Estimates for ideal, clean interfaces

At the ML-r2SCAN+rVV10 level, Ir(111) on Ta2O5(100) (B-type pentoxide structure) (remark: this method failed a lab check: a work of adhesion's change between two substrates) shows a reversible work per unit area to separate the interface into two free surfaces of 1.11 J/m2.
At the ML-r2SCAN+rVV10 level, a film of P4$_{2}$/mnm TiO$_{2}$(100) on P6$_{3}$mc ZnO(10-10) shows a work per unit area to separate the interface into two free surfaces of 0.84 J/m2.
According to ML-r2SCAN+rVV10, Fm-3m YSe(100) on I41/amd HfSiO4(110) (remark: this method failed a lab check: work of separation) has a work per unit area to separate the interface into two free surfaces of 0.76 J/m2.
At the ML-r2SCAN+rVV10 level, a film of Pnma Cr$_{3}$C$_{2}$(001) on Pnma BaI$_{2}$(101) (remark: this method failed a lab check: work of separation) shows a work per unit area to separate the interface into two free surfaces of 0.68 J/m2.